Crystal, Space group, Functional, Remark, Highest phonon wavenumber at q = 0 (without LO–TO splitting) [cm⁻¹]
rhombohedral NiZr2O2(PO4)2, "R3, rhombohedral", ML-r²SCAN+U, without LO-TO splitting, 1128
rhombohedral Fr2Hf(BO3)2, "R-3m, rhombohedral", ML-r2SCAN, without LO-TO splitting, 1267
triclinic NaCo2As3O10, "P-1, triclinic", ML-r²SCAN+U, without LO-TO splitting, 940
triclinic Al6Cd5In4Si5As20, "P-1, triclinic", ML-r²SCAN+rVV10, without LO-TO splitting, 435
monoclinic Si9O4N6, "Cm, monoclinic", ML-r2SCAN, without LO-TO splitting, 1062
Cd2GaPN4, Pmn21, ML-r2SCAN, without LO-TO splitting, 918
monoclinic Cs3LaAgBi3O8, "P2_1/m, monoclinic", ML-r²SCANh, without LO-TO splitting, 654
Ge4SeO3, Pm, ML-r²SCAN+rVV10, without LO-TO splitting, 589
monoclinic Ag2GeS3, "P2_1/c, monoclinic", ML-r²SCAN+rVV10, without LO-TO splitting, 430
orthorhombic CaLaAgS3, "Pnma, orthorhombic", ML-r²SCAN+rVV10, without LO-TO splitting, 294
MgWO4, P-1, ML-HSE06, without LO-TO splitting, 1032
Cs2KMn3F12, C2/c, ML-r²SCAN+U, without LO-TO splitting, 634